Estimates, from a fitted model

# ML-estimated fundamental band gap [eV]; ML-estimated average atomic volume [Å³ per atom]
Ag6Ba9B4S18 2.61 23.9
Cs3HS2O8 7.20 18.12
Sr3BN2.4P0.6 1.85 19.76
ZnBaGeS4 3.55 25.3
Cu0.8Mg0.2F2 3.97 11.58
CuCa2TeO6 2.72 11.79
InPSO3 4.03 16.43
MgO3Pb 2.64 12.03
BiCuLa2Se5 1.00 25.3
Si0.18Ge0.82 [Fd-3m] 0.90 22.1
KCeSiO4 [P21/m] 3.87 14.59
Sr3SiRu2O9 0.68 12.16
Nd4In2Si3Se15 1.91 25.9
V2Cd4O9 3.03 13.23
GdLiCs2Cl6 6.20 29.2
Ti0.25Zr0.75TlSe2 0.72 25.4
Ba4EuTa4O15 3.16 14.62
SrTiCuS4 0.79 20.2
TaNa3Se4 2.51 26.2
V1.02Ba0.05S2 0.47 17.85
Ag0.04RhAu0.96S2 1.31 18.42
HfAl3.92Dy0.08C4 1.25 11.73
Eu2CdS4 2.01 24.7
SnGeO4 3.98 10.64
PbBi0.98Sb0.02O2Cl 2.52 19.44
CsSn0.26Ge0.74Br3 2.28 36.6
Rb2Ag4Se2.85Te0.15 1.04 26.4
MnVSe3 0.79 20.0
Mg2Al2S3Te2 3.29 23.7
MnBa2Ge2Se6O 2.37 28.0
NiSe0.95S0.05O4 3.77 11.70
Cr2Cd2SeO7 2.97 12.80